Calculated results with some random noise added

| Formula | Space group | System | Method | Result |
|---|---|---|---|---|
| monoclinic ZrO2 | P21/c | complex of fluorine at an oxygen site and yttrium replacing a zirconium atom | approximate HSE06 | binding energy of the complex formed via F_O(0) + Y_Zr(-1) → F_O–Y_Zr(-1) 0.43 eV |
| monoclinic HfO2 | P21/c | F on O's site next to In on Hf's site | approximate HSE06 | binding energy associated with F_O(+1) + In_Hf(-1) → F_O–In_Hf(0) 0.37 eV |